Surrogate-model predictions

Within estimated HSE06, germanium migration by the interstitial mechanism in InP (F-43m) (zinc-blende, charge 0) is found to have a hopping barrier for long-range diffusion of 0.93 eV.
Vacancy-assisted Mg on Ta sites (with V_Ta) in Ta (Im-3m) (bcc) was studied in estimated r2SCAN, where its migration enthalpy equals 0.78 eV.
Within estimated HSE06, F on C's site next to Re on Si's site in 4H-SiC (remark: shallow levels aren't counted) is found to have a +4/+3 level, VBM-referenced of 0.19 eV.
S on O's site next to interstitial Li in rutile TiO2 (P42/mnm) was studied in surrogate HSE06, where its binding energy (positive if they attract) (between neutral defects) equals 0 eV.
The first-neighbour pair formed by an interstitial Fe atom and the C interstitial in silicon was studied in ML-HSE06 (remark: shallow levels aren't counted), where its location of ε(+1/0) above the valence band edge equals 0.33 eV.
Within ML-predicted HSE06, a complex of a Zn_O substitution and the In vacancy in InGaZnO4 (P2/m) (an ordered alloy) (remark: shallow levels aren't counted) is found to have a +4/+3 thermodynamic level (from VBM) of 0.12 eV.
Within ML-estimated HSE06, substitutional tin on the carbon sublattice beside antimony at a carbon site in diamond is found to have a binding energy (positive if they attract) (Fermi level at the conduction band's bottom) of -3.05 eV.
Within ML-predicted HSE06, an extra, interstitial Zr atom beside an extra, interstitial Na atom in ZrSiO4 (I41/amd) is found to have a binding energy associated with Na_i(-1) + Zr_i(-1) → Na_i–Zr_i(-2) of 0.99 eV.
The nearest-neighbour pair of Cu on the Hf sublattice and a single F interstitial in monoclinic HfO2 was studied in ML-HSE06, where its reaction energy gain for Cu_Hf(0) + F_i(0) → Cu_Hf–F_i(0) equals 1.36 eV.
A nearest-neighbor pair of Zn replacing a Ge atom and Hf at a Ge site in rutile GeO2 (P42/mnm) was studied in ML-predicted HSE06 (remark: shallow levels aren't counted), where its thermodynamic charge transition level (+1/0) from the valence band equals 0.18 eV.
Na at a site normally held by Zn and a single Sn atom replacing Zn on neighbouring sites in zinc-blende ZnS was studied in surrogate HSE06 (remark: shallow levels aren't counted), where its +1/-1 thermodynamic level below the CBM equals 1.03 eV.
A complex of fluorine on the oxygen site and a carbon interstitial in wurtzite ZnO was studied in estimated HSE06, where its energy lowering upon pairing, F_O(+1) + C_i(+2) → F_O–C_i(+3) equals -1.1 eV.
Within ML-predicted r2SCAN, Ba_Ni–V_Ni pair in orthorhombic NiSi is found to have a migration enthalpy of 2.44 eV.
Within estimated HSE06, the Cl_N-Ni_B complex in BN (F-43m) (remark: shallow levels aren't counted) is found to have a E(+2/+1) − E_VBM of 0.11 eV.
The Ga_Hf-In_Zr pair in HfZrO4 (Pc) (an ordered alloy) was studied in estimated HSE06, where its binding energy with pair and constituents neutral equals 0.81 eV.
Within surrogate HSE06, B on La's site next to interstitial O in A-type La2O3 (remark: shallow levels aren't counted) is found to have a 0/-2 thermodynamic level below the CBM of 3.38 eV.